Estimated by a model fitted to DFT

- zinc-blende SiGe, substitutional Sb on the Si site next to a Fe interstitial (Sb_Si–Fe_i), an ordered alloy: ML-predicted HSE06 (remark: shallow levels aren't counted) charge-state transition level (+1/+2) referenced to the VBM 0.16 eV
- hexagonal boron nitride, substitutional Ba on the B site next to substitutional P on the N site (Ba_B–P_N): ML-HSE06 pairing energy (isolated defects minus complex) for Ba_B^{+1} + P_N^{+2} ⇌ (Ba_B–P_N)^{+3} 3.55 eV
- HfO2 in Pca21, vacancy of O next to interstitial Ni: ML-predicted HSE06 pairing energy (isolated defects minus complex) for V_O^{-2} + Ni_i^{-2} ⇌ (V_O–Ni_i)^{-4} 1.09 eV
- CaF2 in Fm-3m, Li on Ca's site next to Si on F's site: estimated HSE06 pairing energy (isolated defects minus complex) for Li_Ca^{-1} + Si_F^{-2} ⇌ (Li_Ca–Si_F)^{-3} -0.26 eV
- 3C-SiC in F-43m, B on Si's site next to Be on C's site: ML-HSE06 pairing energy (isolated defects minus complex) for n-type limit, E_F = E_c -0.4 eV
- aluminum nitride, substitutional In on the Al site next to a Li interstitial (In_Al–Li_i): estimated HSE06 (remark: shallow levels aren't counted) charge-state transition level (-1/+1) referenced to the VBM 5.16 eV
- TiO2 in P42/mnm, Si migration by the interstitial mechanism, rutile, charge +2: estimated r2SCAN migration barrier 1.03 eV
- α-quartz silica, Na interstitial next to an O interstitial (Na_i–O_i): surrogate HSE06 (remark: shallow levels aren't counted) charge-state transition level (-1/0) referenced to the VBM 3.26 eV
- gallium nitride, substitutional C on the Ga site next to substitutional Y on the Ga site (C_Ga–Y_Ga): ML-estimated HSE06 pairing energy (isolated defects minus complex) for C_Ga^{+1} + Y_Ga^{0} + e⁻ ⇌ (C_Ga–Y_Ga)^{0} 0.75 eV
- zinc telluride, vacancy-assisted diffusion of substitutional O on Te sites, q=0: ML-estimated r2SCAN migration barrier 2.05 eV
- tetragonal SrTiO3 in I4/mcm, K on Ti's site next to Zr on Sr's site: ML-HSE06 (remark: shallow levels aren't counted) charge-state transition level (+1/+3) referenced to the VBM 0.78 eV
- beta-Si3N4 in P63/m, Li on Si's site next to Lu on Si's site: surrogate HSE06 pairing energy (isolated defects minus complex) for p-type limit, E_F = E_v 1.76 eV
- rhombohedral lanthanum aluminate in R-3c, interstitial As (As_i) diffusion, q=+3: estimated r2SCAN migration barrier 1.95 eV
- indium phosphide, interstitial Se (Se_i) diffusion, q=0: surrogate HSE06 migration barrier 1.06 eV
- baddeleyite (zirconia), Co interstitial next to an O interstitial (Co_i–O_i): surrogate HSE06 pairing energy (isolated defects minus complex) for neutral defects 2.97 eV
- α-alumina, substitutional N on the O site next to substitutional Na on the Al site (N_O–Na_Al): ML-HSE06 (remark: shallow levels aren't counted) charge-state transition level (+2/+3) referenced to the VBM 0.92 eV